compound & space group & system & method & remark & result \\
\hline
Fe8Os5Ir3Al31 & Pmm2 & - & ML-r2SCAN & - & elastic shear modulus 113 GPa \\
BaBi$_{3}$Se$_{6}$ (barium bismuth selenide) & P2$_{1}$/m & - & ML-r2SCAN+rVV10 & - & ω$_{p}$ 1.16 eV \\
LuBiO$_{3}$ (lutetium bismuth oxide) & C2/c & point defect N$_{O}$, defect formation energy minimized over growth conditions & ML-r2SCAN with HSE06 band edges & further charges may be stable & defect formation energy at mid-gap 3.43 eV \\
ZnBe$_{4}$Se$_{5}$ (zinc beryllium selenide) & I$\bar{4}$ & - & ML-r2SCAN & - & electronic part of the relative permittivity at the r²SCAN level 5.76 \\
Zr$_{2}$SiAg$_{6}$Te$_{6}$S$_{3}$ & P3$_{1}$21 & point defect V$_{Ag}$ & ML-DD-RSH-CAM & further charges may be stable & (0/-1) level relative to the valence band maximum 0.04 eV \\
La/AlN(10$\bar{1}$0) stack & - & - & ML-r2SCAN & - & interfacial energy σ 1.00 J m-2 \\
amorphous Ta59Ba19Ti12Y10 oxide & - & - & ML-r2SCAN+rVV10 & a learned potential made the glass & tensile modulus 79 GPa \\
CaFePO$_{4}$F$_{2}$ (010) & P2$_{1}$/c & from the bulk band edges & ML-r2SCAN+U & - & E$_{vac}$ − E$_{VBM}$ 7.23 eV \\